To the reader: each result here is what a machine-learned model estimates the named functional would give, not a calculation or measurement. Some random noise has been added.

Estimated DFT (r2SCAN) dopant segregation energy (best interface site relative to the semiconductor interior, negative if the interface is preferred) for Bi occupying one Si site at the junction of ruthenium dioxide (rutile type) and SiGe(110) (remark: an idealized interface): -1.0 eV.
Evaluating the interfacial work of separation (both surfaces relaxed, impurity retained by the one that binds it more strongly) for a layer of indium(101) on a substrate of lanthanum oxyorthosilicate (-101) with 4.8 atoms of O per square nanometre sandwiched between them (remark: not checked against measurements) with estimated DFT (r2SCAN) gives 0.67 J m⁻².
Next is the titanium nitride (001)/yttrium tantalate (010) junction incorporating 2.5 atoms of N per square nanometre (remark: not checked against measurements), where estimated DFT (r2SCAN) puts the interfacial work of separation (both surfaces relaxed, impurity retained by the one that binds it more strongly) at 0.79 J m⁻².
Estimated hybrid DFT (HSE06) puts the interstitial trapping energy for the complex formed when an interstitial Cl atom joins a vacancy decorated with three Si on adjacent substitutional sites in diamond-cubic Ge (Fd-3m) (remark: all defects neutral) at about 3.1 eV.
Q: What is the estimated hybrid DFT (HSE06) capture energy (drop in energy on adding one neutral interstitial to the neutral cluster) for a single Ni interstitial added to the vacancy-dopant cluster In4V in α-Ge? A: 1.3 eV.
[estimated r2SCAN+rVV10] The relaxed separation energy per unit area for the CuAu(101)/titanium monosilicide (210) stack with 0.32 ML of F between the layers (remark: this method has passed no lab check, and failed one on pairs that react) is 1.0 J m⁻².
In this work, the relaxed work of separation (impurity left on the energetically preferred surface) for the interface between gold(001) and yttrium fluoride (111) containing Cr impurities at 1.2e15 cm⁻² (remark: this method failed a lab check: a work of adhesion's change between two substrates) at the estimated r2SCAN+rVV10 level is 1.2 J m⁻².
The estimated hybrid DFT (HSE06) functional places the binding energy (positive if bound) for neutral defects for the complex formed by the O interstitial and an In substitutional on Ge in zinc-blende Si0.5Ge0.5 (F-43m, ordered arrangement of the alloy atoms) at 0.51 eV.
As for a Co–Fe defect pair (Co<sub>Zr</sub>–Fe<sub>Zr</sub>) in ordered Hf<sub>0.5</sub>Zr<sub>0.5</sub>O<sub>2</sub> (Pc, No. 7, ordered alloy phase), the binding energy (neutral pair from neutral constituents, energy cost of separating the pair) with estimated hybrid DFT (HSE06) comes out at about 1.1 eV.
Evaluating the relaxed separation energy per unit area for a layer of nickel(111) on a substrate of ruthenium dioxide (110) with S at a coverage of 1/2 ML sandwiched between them (remark: not checked against measurements) with estimated DFT (r2SCAN) gives 0.46 J m⁻².
The estimated DFT (r2SCAN) functional places the segregation energy (minimum dopant energy over interface sites minus its energy within the semiconductor) for B occupying one Ge site at the interface of Ru2Si on germanium(110) (remark: an idealized interface) at -0.4 eV.
If you need the E_bind (energy cost of separating the pair) for neutral defects for the complex formed by N replacing P and an interstitial vanadium atom in InP, estimated hybrid DFT (HSE06) gives 1.7 eV.
Within the estimated DFT (r2SCAN) approximation, the dopant segregation energy (positive if the dopant prefers the semiconductor interior to every interface site) for cobalt monosilicide on silicon(110) with the vanadium interstitial at the interface (remark: an idealized interface) takes the value -3.0 eV.
For one Pd atom in an interstitial position placed at the sodium-on-silicon(001) interface (remark: an idealized interface), the energy of segregation (dopant at the optimal interface site minus dopant in the semiconductor) expected from estimated DFT (r2SCAN) is about -1.19 eV.
